amorphous AlSiLaO<sub>x</sub>N<sub>y</sub> (Al:Si:La = 50:38:12, O:N = 68:32)
functional: ML-r²SCAN
remark: a learned potential made the glass
ΔE<sub>f</sub>: -2.48 eV/atom

amorphous Si<sub>0.57</sub>Mg<sub>0.35</sub>Ta<sub>0.08</sub>O<sub>1.69</sub>
functional: ML-r²SCAN
remark: a learned potential made the glass
ΔE<sub>f</sub>: -2.92 eV/atom

amorphous Si17As4Ge67Se12
functional: ML-r²SCAN+D3
remark: a learned potential made the glass
ΔE<sub>f</sub>: -0.10 eV/atom

amorphous AlYO<sub>x</sub>N<sub>y</sub> (Al:Y = 67:33, O:N = 91:9)
functional: ML-r²SCAN
remark: a learned potential made the glass
ΔE<sub>f</sub>: -3.14 eV/atom

amorphous La<sub>0.58</sub>Si<sub>0.3</sub>Al<sub>0.12</sub>O<sub>1.65</sub>
functional: ML-r²SCAN
remark: a learned potential made the glass
ΔE<sub>f</sub>: -3.45 eV/atom

amorphous SiAlYO<sub>x</sub>N<sub>y</sub> (Si:Al:Y = 56:32:12, O:N = 80:20)
functional: ML-r²SCAN
remark: a learned potential made the glass
ΔE<sub>f</sub>: -2.66 eV/atom

amorphous Ga<sub>0.1</sub>Sb<sub>0.08</sub>Se<sub>0.56</sub>S<sub>0.26</sub>
functional: ML-r²SCAN+D3
remark: a learned potential made the glass
ΔE<sub>f</sub>: -0.11 eV/atom

amorphous SiMgO<sub>x</sub>N<sub>y</sub> (Si:Mg = 85:15, O:N = 91:9)
functional: ML-r²SCAN
remark: a learned potential made the glass
ΔE<sub>f</sub>: -2.71 eV/atom

amorphous As<sub>0.53</sub>Te<sub>0.47</sub>
functional: ML-r²SCAN+D3
remark: a learned potential made the glass
ΔE<sub>f</sub>: 0.12 eV/atom

amorphous Ge33Ta25Se42
functional: ML-r²SCAN+D3
remark: a learned potential made the glass
ΔE<sub>f</sub>: -0.64 eV/atom

amorphous Si55Sc45 oxynitride with 22% N
functional: ML-r²SCAN
remark: a learned potential made the glass
ΔE<sub>f</sub>: -2.80 eV/atom

amorphous La46As43Y11 oxynitride with 22% N
functional: ML-r²SCAN
remark: a learned potential made the glass
ΔE<sub>f</sub>: -2.57 eV/atom

amorphous Ta57Al23Si20 oxide
functional: ML-r²SCAN
remark: a learned potential made the glass
ΔE<sub>f</sub>: -2.96 eV/atom

amorphous SiAlO<sub>x</sub>N<sub>y</sub> (Si:Al = 92:8, O:N = 72:28)
functional: ML-r²SCAN
remark: a learned potential made the glass
ΔE<sub>f</sub>: -2.30 eV/atom

amorphous Si57Y23Al11La9 oxide
functional: ML-r²SCAN
remark: a learned potential made the glass
ΔE<sub>f</sub>: -3.23 eV/atom

amorphous Se58Y23Al19 oxide
functional: ML-r²SCAN
remark: a learned potential made the glass
ΔE<sub>f</sub>: -2.26 eV/atom